Calculated results with some random noise added

## wurtzite GaN (P63mc), Sc on Ga's site next to interstitial N
approximate HSE06 results
binding energy Eb (Fermi level in the middle of the gap, > 0 is attractive): 0.03 eV

## monoclinic hafnia, complex of a nitrogen-on-oxygen substitution and hydrogen in an interstitial position (N(O)–H(i))
approximate HSE06 results
binding energy Eb (N(O) (q = -1) + H(i) (q = +1) → (N(O)-H(i)) (q = 0), > 0 is attractive): 0.94 eV